{"formula": "Cu2HgSiS2Se2", "sg": "Fmm2", "xc": "ML-r²SCAN+rVV10", "distance to the next conduction band [eV]": 1.7}
{"formula": "Ag1 Br1 F2 Pb1", "sg": "P4mm, #99", "xc": "ML-r2SCAN", "distance to the next conduction band [eV]": 2.2}
{"formula": "Ge1 S2 Se2 Sr2", "sg": "R3, #146", "xc": "ML-r²SCAN+rVV10", "distance to the next conduction band [eV]": 0.5}
{"formula": "Co4 Cs1 O13 Sb3 Zn1", "sg": "P-1, #2", "xc": "ML-r2SCAN", "distance to the next conduction band [eV]": 1.3}
{"formula": "O4 Sr2", "sg": "Amm2, #38", "xc": "ML-r2SCAN", "distance to the next conduction band [eV]": 1.0}
{"formula": "Cs2 Ge1 S1 Se2", "sg": "C2/m, #12", "xc": "ML-r²SCAN+rVV10", "distance to the next conduction band [eV]": 0.5}
{"formula": "As1 K4 P1 Rb2", "sg": "P21/c, #14", "xc": "ML-r²SCAN+rVV10", "distance to the next conduction band [eV]": 1.3}
{"formula": "In2 Pb1 Te4", "sg": "P4/nbm, #125", "xc": "ML-r²SCAN+rVV10", "distance to the next conduction band [eV]": 0.3}
{"formula": "Nb1 Rb2 S1 Te2", "sg": "C2/m, #12", "xc": "ML-r²SCAN+rVV10", "distance to the next conduction band [eV]": 0.4}
{"formula": "YNbAg3GeS7", "sg": "P32", "xc": "ML-r²SCAN+rVV10", "distance to the next conduction band [eV]": 0.2}
{"formula": "C16H14O5", "sg": "P-1, #2", "xc": "ML-r²SCAN+rVV10", "distance to the next conduction band [eV]": 0.1}
{"formula": "Mn4As2HBr", "sg": "P-4m2", "xc": "ML-r2SCAN", "distance to the next conduction band [eV]": 0.4}
{"formula": "Hf2 O21 P6 Ru1", "sg": "P21/c, #14", "xc": "ML-r2SCAN", "distance to the next conduction band [eV]": 0.0}
{"formula": "As3 Cs1 Sn1", "sg": "P-1, #2", "xc": "ML-r²SCAN+rVV10", "distance to the next conduction band [eV]": 0.4}
{"formula": "ordered Cs0.5Rb0.5Br", "sg": "R-3m, #166", "xc": "ML-r²SCAN+rVV10", "distance to the next conduction band [eV]": 1.8}
{"formula": "Ag2 Li2 S4 Ti1", "sg": "I-42m, #121", "xc": "ML-r2SCAN", "distance to the next conduction band [eV]": 0.1}
{"formula": "tricalcium tungstate (Ca3WO6)", "sg": "R-3, #148", "xc": "ML-r2SCAN", "distance to the next conduction band [eV]": 0.1}
{"formula": "Ga1 H4 Rb1", "sg": "Pnma, #62", "xc": "ML-r2SCAN", "distance to the next conduction band [eV]": 0.0}
{"formula": "RaNb2O6", "sg": "P4/m", "xc": "ML-r2SCAN", "distance to the next conduction band [eV]": 0.0}
{"formula": "AlHTe", "sg": "P3m1", "xc": "ML-r²SCAN+rVV10", "distance to the next conduction band [eV]": 1.1}
{"formula": "Al3 H12 N1", "sg": "Cmcm, #63", "xc": "ML-r²SCAN+rVV10", "distance to the next conduction band [eV]": 0.4}
{"formula": "PbCdO3", "sg": "Pnma", "xc": "ML-r2SCAN", "distance to the next conduction band [eV]": 2.8}
{"formula": "ordered SnTe0.5Se0.5", "sg": "P42/mnm, #136", "xc": "ML-r2SCAN", "distance to the next conduction band [eV]": 0.1}
{"formula": "Ce1 K2 O9 Si3", "sg": "P63/m, #176", "xc": "ML-r2SCAN", "distance to the next conduction band [eV]": 0.0}